| formula | symmetry | system | functional | remark | result |
|---|---|---|---|---|---|
| Ir(111) on PbF2(110) (fluorite structure) | - | - | ML-r2SCAN+rVV10 | this method failed a lab check | ideal work of separation 0.7 J m⁻² |
| L12 NbRh3(100)/cubic lithium chloride (100) interface | - | - | ML-r2SCAN+rVV10 with HSE06 band edges | this method failed a lab check | ΦBn 3.2 eV |
| orthorhombic Ca3Ni3Ga8 | Immm | (123) face | ML-RPBE | - | adsorption energy of atomic carbon at the GGA-RPBE level 2.8 eV |
| a-Zr80C20 (density 1.945 g/cm³) | - | - | ML-r2SCAN+rVV10 | a learned potential made the glass | E 87 GPa |
| cubic LiMnSe2 | Fd-3m | diffusion of interstitial manganese, path: the easiest | ML-r2SCAN on a learned potential's paths | - | migration barrier Em 0.6 eV |
| cubic IrPS | P2_13 | bromine dopant on a sulfur site (Br_S) | ML-DD-RSH-CAM | further charges may be stable | transition level ε(0/+1) measured from the VBM 2.3 eV |
| monoclinic C7H9NO | Pc | - | ML-r2SCANh | - | static k value 3.6 |
| orthorhombic BiSeBr | Pnma | - | ML-HSE06 | - | electronic part of the relative permittivity (εel) 8 |